Machine-learning estimates for possibly hypothetical materials (not first-principles results).

| crystal | space group | case | theory | remark | result |
|---|---|---|---|---|---|
| P63/mmc Zr(0001) on Fm-3m CaF2(111), fit 2 | - | - | ML-r²SCAN+rVV10 with HSE06 band edges | this method failed a lab check | n-type Schottky barrier 2.29 eV |
| copper(II) titanate | P-62m | - | ML-r²SCAN+U | without LO-TO splitting | highest phonon wavenumber at q = 0 (without LO–TO splitting) 743 1/cm |
| VF3 | R-3 | (01-12) surface | ML-r²SCAN+U | - | ionization potential 6.63 eV |
| monolayer Bi2Te3 on Y(10-10) | - | - | ML-r²SCAN+rVV10 with HSE06 band edges | this method failed a lab check | n-type Schottky barrier -0.54 eV |
| Ba3SiSe5 | Pnma | - | ML-HSE06 | - | high-frequency relative permittivity 5.24 |
| In0.8125Ga0.1875P/In0.0625Al0.9375As on InP(001) | - | - | ML-HSE06 + SOC | this method failed a lab check | band offset CBM(second layer) − CBM(first layer) 0.34 eV |
| C4H12BKO12Ca | P1 | - | ML-r²SCAN+rVV10 | - | shear elastic modulus 12.7 GPa |
| ZnAl4As4S | R3m | - | ML-HSE06 | - | predicted energy gap 2.12 eV |
| Al0.6Zn0.4O1.3 gate dielectric on 4H-SiC | - | - | ML-r²SCAN with hybrid band edges | a learned potential made the glass; this method failed a lab check | conduction band offset (insulator minus the semiconductor) -0.20 eV |
| K4Rb2Ni3O6 (11-20) | P-31m | - | ML-r²SCAN | - | E_surf 0.35 J m-2 |
| MgAl2 (101) | I41/amd | - | ML-r²SCAN | - | work function Φ 3.87 eV |
| Y2Mg6Si3 | P-62m | - | ML-r²SCAN | - | predicted energy gap 0.00 eV |
| CaSi2Pb4Se8 | I4/mmm | - | ML-r²SCAN+rVV10 | - | valence-band hole effective mass 0.49 m_e |
| CN2F | F-43m | - | ML-r²SCAN | - | κL (avg., isotopically pure, 300 K, r2SCAN-BTE) 4.2 W m-1 K-1 |
| a-Si19.2Sr19.7La4.8O38.3N18 | - | - | ML-r²SCAN | a learned potential made the glass | formation energy -2.55 eV per atom |
| amorphous Mg/La-doped HfO2 (6 cation % Mg and 5 cation % La) | - | - | ML-r²SCAN+rVV10 | a learned potential made the glass | formation energy -3.71 eV per atom |
| In0.8125Al0.1875As0.5625P0.4375/InAs on GaAs(110) | - | - | ML-HSE06 + SOC | this method failed a lab check | band offset CBM(second layer) − CBM(first layer) -0.44 eV |
| YTi2O5 | C2/c | - | ML-r²SCAN+U | - | ΔEf -3.45 eV per atom |
| Si0.9375Ge0.0625/Si0.90625Sn0.09375, strained to Si0.25Ge0.75 (110) | - | - | ML-HSE06 + SOC | this method failed a lab check | band offset CBM(second layer) − CBM(first layer) 0.07 eV |
| PbZrO3(011) covered by PbZrO3(100) | - | - | ML-r²SCAN+rVV10 with HSE06 band edges | - | band offset VBM(film) − VBM(substrate) 0.51 eV |
| diberyllium carbide | Fm-3m | P(C) | ML-HSE06 | further charges may be stable | charge-state transition level (+/0) referenced to the VBM 1.88 eV |
| film of ScB2 on Si(001), with In segregated at the interface | - | - | ML-r²SCAN with HSE06 band edges | this method failed a lab check | n-type Schottky barrier 0.37 eV |
| Al5C3N(0001) covered by NaF(100) | - | - | ML-r²SCAN+rVV10 with HSE06 band edges | - | band offset VBM(film) − VBM(substrate) -5.33 eV |
| ThMgS3O10 | P2/c | - | ML-r²SCAN+rVV10 | - | K0 59 GPa |
| Y(10-10)/monolayer GaS contact | - | - | ML-r²SCAN+rVV10 | - | energy per unit area to separate the interface into unrelaxed slabs 6.24 J m-2 |
| ordered Zn0.75Mg0.25Te | R3m | - | ML-r²SCAN | - | static dielectric constant 9.5 |
| amorphous silicon-tellurium-sulfur (29 at.% Si, 49 at.% Te and 22 at.% S) | - | - | ML-r²SCAN+rVV10 | a learned potential made the glass | formation energy -0.18 eV per atom |
| Sc2(CN2)3 | P63/mcm | (10-12) surface | ML-r²SCAN | - | ionization potential 5.92 eV |
| ReZn (10-11) | P-6m2 | - | ML-r²SCAN | - | E_surf 1.94 J m-2 |
| cubic CdS(110) on top of BaO2(001), lattice match 2 | - | - | ML-r²SCAN+rVV10 | this method failed a lab check | W_sep 0.38 J m-2 |
| Al0.5Ga0.5As0.0625Sb0.9375/InAs, strained to GaSb (110) | - | - | ML-HSE06 + SOC | this method failed a lab check | band offset VBM(first layer) − VBM(second layer) 0.38 eV |
| β-AlGaO3/β-AlIn0.25Ga0.75O3 on β-Al0.25In0.5Ga1.25O3(010) | - | - | an ML model of a dielectric-dependent hybrid + SOC | this method failed a lab check | band offset CBM(second layer) − CBM(first layer) -0.38 eV |